A fitted model's guesses for real and hypothetical materials (not first-principles results)

MgTaSbO₆ (P-31c, No. 163) by ML-r2SCAN => mean electron effective mass 0.81 m_e
SrCuTiS4 (I-4) by ML-r2SCAN => bulk modulus 36.3 GPa
Nb3Ge2 (I4/mmm), Nb migration by the interstitial mechanism, path: the easiest by ML-r2SCAN on a learned potential's paths => migration barrier 0.34 eV
Cd(0001)/Y-terminated YB₂(11−21) stack by ML-r2SCAN+rVV10 (remark: this method failed a lab check) => work of separation 1.64 J/m²
amorphous As40Ge10Ga6Te44 by ML-r2SCAN+D3 (remark: a learned potential made the glass) => formation energy 0.05 eV/atom
a-Ge₂₅Si₁₉Sb₅S₃₃Te₁₈ by an ML model of a learned potential => density 3.40 g/cm³
Hf₄GeP (P4/mcc, No. 124), (1 0 1)-oriented surface by ML-r2SCAN => adsorption energy of C by r2SCAN 0.92 eV
scandium arsenate (Pnc2, No. 30), Zr_Sc center, growth conditions most conducive to defect formation by ML-r2SCAN with HSE06 band edges (remark: further charges may be stable) => formation energy with Fermi level in mid gap -0.10 eV